Estimated by a model fitted to DFT

YF3, mobile interstitial B carrying total charge +3, orthorhombic by surrogate r2SCAN => migration barrier 0.88 eV
GaAs (F-43m), vacancy-assisted Si on As sites (with V_As), q = +2, zinc-blende by ML-predicted HSE06 => migration enthalpy 2.25 eV
fluorite CaF2, Sn interstitial carrying total charge 0 by surrogate r2SCAN => hopping barrier for long-range diffusion 0.85 eV
WC-type TaN, Y on N moving with a neighbouring V_N by ML-estimated r2SCAN => migration barrier 4.72 eV